Properties predicted by machine learning

When Ca₃ZnON₂ (space group P4/mmm) (at 300 K) is calculated with ML-r²SCAN, the median free path (heat carriers) is 31.9 nm.
When the SiGe (Ge content 93.75%)/AlAsP (P content 87.5%) heterojunction, pseudomorphic on Si₀.₅Ge₀.₅(001) is calculated with ML-HSE06 + SOC, the estimated second layer's gap is 1.89 eV.
We ran ML-r²SCAN on Sc₂GaAl₂ (space group C2/m) and found that its elastic constant (C33) is 157 GPa.
We ran ML-r²SCAN+rVV10 on Zr₇Ta₂In₃C₂S₂N₆ (space group P2/m) and found that its density is 7.60 g/cm³.
When Ag₃TaO₄ (space group I4̄2m) is calculated with ML-r²SCAN + SOC, the r2SCAN gap with the coupling is 0.63 eV.
When Sc₂NiPC (space group P4/mmm) is calculated with ML-r²SCAN, the states at the Fermi level is 0.395 per eV per atom.
When Ge₆AsP₂S₃ (space group C2/m) is calculated with ML-r²SCAN+rVV10, the elastic constant (C44) is 17.9 GPa.
When Ho2ZnSn4O12 (space group P21/c) (at 300 K) is calculated with ML-r²SCAN, the median lifetime (heat carriers) is 14.6 ps.
We ran ML-r²SCAN+rVV10 on Bi₂Se₂S (space group R3m) and found that its widest phonon gap is 0 cm-1.
When Rb₂MoO₄ (space group P4/mmm) is calculated with ML-r²SCAN, the widest phonon gap is 461 cm-1.
When Ti3Ta3Pt2 (space group Amm2) is calculated with ML-r²SCAN, the interband ε2 (0.75 eV) is 68.
When GdNi2Ga3 (space group I212121) is calculated with ML-r²SCAN, the elastic constant (C44) is 61.0 GPa.
We ran ML-r²SCAN+rVV10 on Li(110) on Ti-ended PbTiO3(100) (tetragonal perovskite structure) and found that its spacing is 1.34 Å.
When RbLiSnO₂ (space group C2/m) (at 300 K) is calculated with ML-r²SCAN, the heat capacity weighted anharmonic linewidth percent of frequency is 3.72.
When CaNi3O4 (space group Ama2) is calculated with ML-PBEsol+U, the largest longitudinal e is 0.12 C/m².
When SrTiSiNi (space group F4̄3m) is calculated with ML-r²SCAN, the unscreened plasma energy of free electrons is 2.22 eV.
When TbInS₃ (space group Pnma) is calculated with ML-r²SCAN, the hole Frohlich coupling is 1.83.
When a neutral missing Au atom (v_Au) in Ni₂Au₆Al (space group Fmmm) (Au-rich) is calculated with ML-r²SCAN, the change of net moment is 0.00 μB.
When NiCuGa₄ (space group P4/mmm) is calculated with ML-r²SCAN, the colour CIELAB (L*) is 78.9.
We ran ML-r²SCAN on Hf₂Si (space group C2) and found that its volume is 18.6 Å³ per atom.
When Zn₄MoO₇ (space group R3) is calculated with ML-r²SCAN, the electron Frohlich coupling is 3.7.
When YAtBr₂ (space group C2/m) is calculated with ML-HSE, the estimated least direct gap is 3.80 eV.
We ran ML-r²SCAN with HSE06 band edges on ZrZn2 on GaAs(001) (remark: this method failed a lab check) and found that its hole barrier is 0.73 eV.
We ran ML-r²SCAN+rVV10 on Ca₂AlIn (space group R3m) and found that its sunlight absorbed by an opaque piece is 41.1 %.